Crystal & Method & Remark & Unrelaxed interfacial separation energy per unit area [J/m²] \\
\hline
ZrO$_2$/Al$_3$Mn interface & ML-r²SCAN & a learned potential made the glass & 1.82 \\